Machine-learning estimates, not calculations

Calculations on the Fe (100)/NbFeSb (110) interface with estimated r2SCAN+rVV10 (remark: this method failed a lab check: work of separation) yield a work of separation of 3.5 J/m2.
Calculations on the Tm (10-10)/BaAg5 (10-10) interface with estimated r2SCAN+rVV10 yield a work of separation of 2.3 J/m2.
With estimated r2SCAN+rVV10, we obtain for the RbAgO (110)/YTaO4 (001) interface a work of separation of 0.5 J/m2.
Calculations on the ThNi2 (10-11)/TiAl3 (101) interface with estimated r2SCAN+rVV10 yield a work of separation of 3.3 J/m2.
Calculations on the Ta4AlC3 (0001)/GeS (100) interface with estimated r2SCAN+rVV10 (remark: this method failed a lab check: work of separation) yield a work of separation of 2.9 J/m2.
Calculations on the Ga2AsP (100) [zincblende (110)]/CuGaSe2 (110) interface with estimated r2SCAN+rVV10 yield a work of separation of 1.6 J/m2.
With estimated r2SCAN+rVV10, we obtain for the RbSmS2 (0001)/CuBr (111)A interface a work of separation of 0.5 J/m2.
Calculations on the MoC (10-10)/CaZn2P2 (0001) interface with estimated r2SCAN+rVV10 (remark: this method failed a lab check: work of separation) yield a work of separation of 1.5 J/m2.
With estimated r2SCAN+rVV10, we obtain for the ZrN (100)/Pd3Te2 (110) interface a work of separation of 1.9 J/m2.
Calculations on Fm-3m TiC(100) on Fm-3m Rb2O(100) with estimated r2SCAN+rVV10 (remark: this method failed a lab check: work of separation) yield a work of separation of 0.4 J/m2.
With estimated r2SCAN+rVV10, we obtain for the LaSe (100)/PtGe (011) interface a work of separation of 1.9 J/m2.
Calculations on the TaNi2 (001)/Fe (110) interface with estimated r2SCAN+rVV10 yield a work of separation of 4.3 J/m2.
With estimated r2SCAN+rVV10, we obtain for the tetragonal MoO2 (001)/Ca2ZnN2 (001) interface (remark: this method failed a lab check: work of separation) a work of separation of 2.1 J/m2.
With estimated r2SCAN+rVV10, we obtain for the Ag (111)/Ta5Ge3 (101) interface a work of separation of 2.4 J/m2.
With estimated r2SCAN+rVV10, we obtain for the Ir3Ge7 (110)/Mo2N (101) interface a work of separation of 4.3 J/m2.
Calculations on the Mo3B2 (201)/Li (110) interface with estimated r2SCAN+rVV10 yield a work of separation of 2.4 J/m2.
With estimated r2SCAN+rVV10, we obtain for the BaAg5 (10-10)/HfSiO4 (110) interface (remark: this method failed a lab check: work of separation) a work of separation of 0.8 J/m2.
With estimated r2SCAN+rVV10, we obtain for the YCu5 (0001)/FeSi (110) interface (remark: this method failed a lab check: work of separation) a work of separation of 3.4 J/m2.
Calculations on the Sc2C (01-11)/GdNbO4 (110) interface with estimated r2SCAN+rVV10 (remark: this method failed a lab check: work of separation) yield a work of separation of 1.8 J/m2.
Calculations on Ir(111) on ZrC(110) (rock salt structure) with estimated r2SCAN+rVV10 (remark: this method has passed no lab check, and failed one on pairs that react) yield a work of separation of 4.9 J/m2.
Calculations on Al(001) on TiSi2(111) (C49 structure) with estimated r2SCAN+rVV10 (remark: this method has passed no lab check, and failed one on pairs that react) yield a work of separation of 1.9 J/m2.
Calculations on the BaCl2 (001)/K2O (111) interface with estimated r2SCAN+rVV10 yield a work of separation of 0.8 J/m2.
Calculations on Fm-3m ScSe(100) on Pnma InSbS3(001) with estimated r2SCAN+rVV10 (remark: this method failed a lab check: work of separation) yield a work of separation of 0.7 J/m2.
Calculations on the TiB (001)/BaBiO3 (111) interface with estimated r2SCAN+rVV10 (remark: this method failed a lab check: work of separation) yield a work of separation of 4.3 J/m2.
Calculations on the CdZnTe2 (001) [zincblende (100)]/CsGeI3 (11-20) interface with estimated r2SCAN+rVV10 yield a work of separation of 0.2 J/m2.
Calculations on the Y2BiO2 (001)/Cu2ZnGeS4 (110) interface with estimated r2SCAN+rVV10 (remark: this method failed a lab check: work of separation) yield a work of separation of 2.3 J/m2.
Calculations on the AlB2 (0001)/TiO2 (101) (I41/amd) interface with estimated r2SCAN+rVV10 (remark: this method failed a lab check: work of separation) yield a work of separation of 1.1 J/m2.
Calculations on I4/mcm CuAl2(101) on Cmcm NiB(111) with estimated r2SCAN+rVV10 yield a work of separation of 2.8 J/m2.
With estimated r2SCAN+rVV10, we obtain for the TaB (111)/CdAs2O6 (10-12) interface (remark: this method failed a lab check: work of separation) a work of separation of 2.7 J/m2.
With estimated r2SCAN+rVV10, we obtain for the bcc W (100)/Ge4As2Te7 (0001) interface (remark: this method failed a lab check: work of separation) a work of separation of 2.9 J/m2.
Calculations on the TaAs (101)/YVO4 (100) interface with estimated r2SCAN+rVV10 (remark: this method failed a lab check: work of separation) yield a work of separation of 1.3 J/m2.
Calculations on the YGe3 (010)/SnS (100) interface with estimated r2SCAN+rVV10 (remark: this method failed a lab check: work of separation) yield a work of separation of 1.4 J/m2.